Output of a DFT surrogate for known or invented materials (not simulated directly)

compound, symmetry, method, valence-band linear Rashba/Dresselhaus spin-splitting coefficient [eV Å]
CsRb8Na3Lu4I24, Fm-3m, ML-r2SCAN+SOC, 0.0000